Estimates, from a fitted model

# ML-estimated average volume per atom [Å³]; ML-estimated formation enthalpy [eV/atom]
MgTe$_2$S$_2$(OF)$_6$ = 14.46 -1.92
CsRh(MoS$_4$)$_2$ (P-3m1, #164) = 25.4 -0.72
Sr3H2CCrO8 = 12.20 -2.41
BaCdAlF$_7$ = 13.45 -3.54
Cs$_4$Re$_6$Te$_{13}$ = 33.5 -0.39
TlCdAsS3 = 24.7 -0.43
RbAgS = 27.3 -0.79
Ta$_2$Pb$_2$Se$_4$S$_{15}$ (C2/c, #15) = 24.4 -0.43